Approximate values: calculated results with some random noise added.

As for interstitial gallium diffusion in SiC (P63mc, 4H, q = +3), the upper-bound migration barrier for 3D percolation with approximate r2SCAN comes out at about 2.8 eV.
The approximate HSE06 (Ansatz, unrelaxed, k points: 2) functional places the segregation energy relative to the bulk for B for Si in plane 2 (site 2, with 4 Si as neighbours) at a contact of amorphous Ni0.50Si0.50 on Si, sample 3 at about -0.28 eV.
The entry for the (K_i + B_Si) complex in low quartz (SiO2) records the approximate HSE06 complex binding energy for EF at the VBM (positive means attraction) as about 0.53 eV.
What does approximate HSE06 give for the segregation energy relative to bulk silicon of N in place of Ge or Si at the interface of Si0.75Ge0.25 on Si(001) (1.69×10¹⁴ per cm²) (remark: another sort of site lies lower; the alloy is an ordered stand-in; a nearly equal site gives another shift)? -0.13 eV.
